Estimated by a model fitted to DFT

## hexagonal Mg(10-10) deposited on hexagonal Ru(10-11)
surrogate r2SCAN+rVV10 results
work of separation: 3.17 J/m²

## hexagonal Mn<sub>5</sub>Ge<sub>3</sub>(10-10) deposited on cubic NiMnSb(110)
surrogate r2SCAN+rVV10 results
work of separation: 2.41 J/m²

## α-Pa(110) deposited on Pu2C3-type Y<sub>2</sub>C<sub>3</sub>(100)
surrogate r2SCAN+rVV10 results
work of separation: 3.46 J/m²

## rhombohedral SnSb<sub>2</sub>Te<sub>4</sub>(0001) deposited on perovskite LaRhO<sub>3</sub>(110)
surrogate r2SCAN+rVV10 results
work of separation: 0.78 J/m²

## P63/mmc Nd(0001) on P-3m1 Ta2C(01-11)
surrogate r2SCAN+rVV10 results
work of separation: 2.74 J/m²

## orthorhombic InI(010) deposited on trigonal ZrSe<sub>2</sub>(0001)
surrogate r2SCAN+rVV10 results
work of separation: 0.35 J/m²

## tetragonal V<sub>3</sub>B<sub>2</sub>(100) deposited on half-Heusler TaRuSb(110)
surrogate r2SCAN+rVV10 results
remark: this method failed a lab check: work of separation
work of separation: 3.88 J/m²

## orthorhombic Ag<sub>2</sub>SeO<sub>4</sub>(011) deposited on cubic Li<sub>2</sub>Se(110)
surrogate r2SCAN+rVV10 results
work of separation: 1.22 J/m²

## Fm-3m Rh(111) on R-3m NaYS2(0001)
surrogate r2SCAN+rVV10 results
remark: this method failed a lab check: work of separation
work of separation: 0.49 J/m²

## NaTl-type LiGa(111) deposited on hexagonal MoC(10-11)
surrogate r2SCAN+rVV10 results
work of separation: 2.27 J/m²

## Fm-3m Ca(110) on P4/nmm CuMnAs(001)
surrogate r2SCAN+rVV10 results
work of separation: 2.49 J/m²

## antifluorite Ir<sub>2</sub>P(110) deposited on cubic V<sub>3</sub>Si(110)
surrogate r2SCAN+rVV10 results
work of separation: 5.33 J/m²